Estimated by a model fitted to DFT

ML-predicted r2SCAN+rVV10 run on P63/mmc Ti2AlC(0001)/Pm-3m MgAu(111) stack finished: interface separation energy = 3.26 J/m²